Estimates, from a fitted model

For each compound: ML-estimated band gap [eV]; ML-estimated Debye characteristic temperature [K]; ML-estimated rigidity [GPa]; ML-estimated ΔH_f [eV/at.]; ML-estimated dielectric constant
CsTb2O6: 3.6 264 29.9 -2.53 11.8
Cu2.97Ni0.03N [Pm-3n, #223]: 1.3 320 42.9 0.20 11.4
CuAg4Ge2O7: 2.0 240 19.4 -0.99 9.1
PbNaI3O9: 3.7 216 17.7 -0.71 15.3
Gd2BaS4 [Pnma, #62]: 2.9 264 32.1 -2.40 15.1
K0.94Ag0.06GdMo2O8: 3.7 297 24.0 -2.51 10.4
Rb3FO: 3.4 202 12.7 -1.85 10.2
Sm0.44Ca0.56MnO3: 1.3 543 88 -2.78 24.9
KSm0.94Pr0.06Te2 [R-3m, #166]: 2.1 181 17.5 -1.59 12.1
Ba2F2O9Si4: 7.4 434 40.1 -3.41 7.6
TlAgTeS3: 1.7 147 10.5 -0.16 19.2
Mg0.87Zn0.13WO4 [P2/c, #13]: 4.1 434 64 -2.55 12.8
Pb0.92Cu0.08Se [Fm-3m, #225]: 0.33 162 22.5 -0.48 176
CuCl2O2: 2.1 229 13.4 -0.28 5.9
AgSbSn2Se6: 1.1 169 15.0 -0.34 32.7
Cr3Rb2KSb4: 0.41 172 14.7 -0.32 14.0